At the ML-r2SCAN+rVV10 level, the PdTe(10-10)/WC(11-20) interface, lattice match 3 shows a contact potential of 0.20 eV.
According to ML-r2SCAN, La2Ni4ZnPd3 in #115 has an interband ε2 (5 eV) of 6.66.
At the ML-r2SCAN+rVV10 level, KPu2Br6 in #162 shows a reflectance (633 nm) of 11.5 %.
According to ML-r2SCAN with HSE06 band edges, the Li_i defect in Li4BaP2 in #166 (in the growth environment that most promotes this defect) (remark: further charges may be stable) has a formation energy with Fermi level at valence band top (charge 0) of 0.76 eV.